compound  symmetry  system  functional  remark  result
non-crystalline SiYSrOx (Si:Y:Sr = 69:19:12)  -  -  ML-r²SCAN+rVV10  a learned potential made the glass  density 3.18 g/cm³
tetragonal Mg₄ScS₅  I4/mmm, no. 139  -  ML-r2SCAN  -  resistivity at 300 K 52 μΩ cm
triclinic MgSc₂O₄  P1̄, no. 2  -  ML-r²SCAN+U  -  predicted band gap 4.34 eV
orthorhombic praseodymium orthoborate  -  (211) surface plane  ML-r²SCAN+U  4f levels left out  ionization potential 5.92 eV